Estimates for ideal, clean interfaces

ML-predicted r²SCAN+rVV10 gives SiGe(110) covered by AgScO2(01-12) a work of separation of 1.46 J/m². ML-predicted r²SCAN+rVV10 gives TiIr3(100) covered by MnIr(101) a work of separation of 5.22 J/m². ML-predicted r²SCAN+rVV10 gives BiOI(001) covered by Ag(100) (remark: this method failed a lab check: work of separation) a work of separation of 0.51 J/m². ML-predicted r²SCAN+rVV10 gives ZnPdF6(12-32) covered by TiTe2(0001) (remark: this method failed a lab check: work of separation) a work of separation of 0.48 J/m². ML-predicted r²SCAN+rVV10 gives ZrW2(110) covered by Cr3C(010) a work of separation of 5.87 J/m². ML-predicted r²SCAN+rVV10 predicts that Pm-3m NdB6(111) on P63/mmc Zr(0001) has a work of separation of 3.28 J/m². ML-predicted r²SCAN+rVV10 gives PrMg(100) covered by Ni3Sn4(100) a work of separation of 2.94 J/m². ML-predicted r²SCAN+rVV10 gives Ga2Te5(100) covered by AlP(111)A a work of separation of 0.87 J/m².